{"compound": "ScAlSiO₅", "space_group": "No. 51", "system": "migration of the scandium vacancy, ion charge: 3, path: the easiest", "method": "ML-r2SCAN on a learned potential's paths", "E_mig [eV]": 2.13}
{"compound": "Li2TlPtCl5", "space_group": "P4/mmm", "system": "Cl migration by the interstitial mechanism, charge: -1, path: the easiest", "method": "ML-HSE06 on a learned potential's paths", "E_mig [eV]": 0.60}
{"compound": "calcium tellurate", "space_group": "No. 88", "system": "diffusion of interstitial calcium, ion charge: 2, path: the easiest", "method": "ML-HSE06 on a learned potential's paths", "E_mig [eV]": 0.73}
{"compound": "Mg2Zr3CdO9", "space_group": "P1", "system": "Cd migration by the vacancy mechanism, charge: 3, path: the easiest", "method": "ML-r2SCAN on a learned potential's paths", "E_mig [eV]": 2.06}
{"compound": "TmV₃O₉", "space_group": "No. 11", "system": "diffusion of interstitial thulium, ion charge: 3, path: the easiest", "method": "ML-r2SCAN on a learned potential's paths", "E_mig [eV]": 2.06}
{"compound": "Ca2SiSe4", "space_group": "I4/mmm", "system": "Se migration by the vacancy mechanism, charge: -2, path: the easiest", "method": "ML-r2SCAN on a learned potential's paths", "E_mig [eV]": 0.60}
{"compound": "Cs₄KBi₄", "space_group": "No. 12", "system": "diffusion of interstitial potassium, path: the easiest", "method": "ML-r2SCAN+rVV10 on a learned potential's paths", "E_mig [eV]": 0.29}
{"compound": "La₂MgRuS₆", "space_group": "No. 14", "system": "migration of the lanthanum vacancy, ion charge: 3, path: the easiest", "method": "ML-r2SCAN+U on a learned potential's paths", "E_mig [eV]": 1.77}
{"compound": "barium hexafluoroantimonate", "space_group": "No. 2", "system": "migration of the fluorine vacancy, ion charge: -1, path: the easiest", "method": "ML-HSE06 on a learned potential's paths", "E_mig [eV]": 0.47}
{"compound": "Mg2CdO3", "space_group": "Fdd2", "system": "Mg migration by the interstitial mechanism, charge: 2, path: the easiest", "method": "ML-HSE06 on a learned potential's paths", "E_mig [eV]": 1.08}
{"compound": "Ce4Si3GeO16", "space_group": "C2/c", "system": "O migration by the vacancy mechanism, charge: -2, path: the easiest", "method": "ML-HSE06 on a learned potential's paths", "E_mig [eV]": 0.68}
{"compound": "anti-bixbyite trimagnesium diphosphide", "system": "migration of the phosphorus vacancy, ion charge: -3, path: the easiest", "method": "ML-HSE06 on a learned potential's paths", "E_mig [eV]": 1.69}
{"compound": "LaAlO3", "space_group": "R-3c", "system": "O migration by the vacancy mechanism, charge: -2, path: the easiest", "method": "ML-r2SCAN on a learned potential's paths", "E_mig [eV]": 0.52}
{"compound": "In₃WO₆", "space_group": "No. 99", "system": "migration of the oxygen vacancy, path: the easiest", "method": "ML-r2SCAN on a learned potential's paths", "E_mig [eV]": 0.93}
{"compound": "AgTaWO₆", "space_group": "No. 46", "system": "migration of the tantalum vacancy, ion charge: 2, path: the easiest", "method": "ML-HSE06 on a learned potential's paths", "E_mig [eV]": 2.66}
{"compound": "Sc2AlAg", "space_group": "P21/m", "system": "Sc migration by the interstitial mechanism, path: the easiest", "method": "ML-r2SCAN on a learned potential's paths", "E_mig [eV]": 0.48}